Surrogate-model predictions for known or invented materials

- Cs3IrO5 (space group C2/m): ML-DFT-HSE06 estimated band-gap energy 1.78 eV
- tetragonal ZnAl₂S₄(110) (space group I4̄), from the bulk band edges: ML-DFT-r2SCAN ionization potential 7.54 eV
- NbS on CdZnTe2(110): ML-DFT-r2SCAN interfacial energy 0.21 J m-2
- Sr3RhN3 (space group R-3m): ML-DFT-r2SCAN plasma frequency 1.37 eV
- triclinic Mn₂Al₁₈Ga₆Ir₃Os₃ (space group P1): ML-DFT-r2SCAN K_0 142 GPa
- AlVBO4 (space group Pnma): ML-r2SCAN+U estimated band-gap energy 3.18 eV
- amorphous Er0.5Dy0.5O0.91N0.39 on 4H-SiC: ML-r2SCAN with hybrid band edges (remark: a learned potential made the glass; this method failed a lab check; 4f levels left out) conduction band offset (insulator relative to the semiconductor) -0.30 eV
- crystalline TiZrC2 on amorphous HfO2 with 2 O/nm² between them: ML-DFT-r2SCAN (remark: a learned potential made the glass; this method failed a lab check) effective work function 3.49 eV